Estimated by a model fitted to DFT

diamond (C), Sb on C's site next to Sn on C's site; ML-HSE06; binding energy associated with Sb_C(+1) + Sn_C(0) + 2 e⁻ → Sb_C–Sn_C(-1) -3.05 eV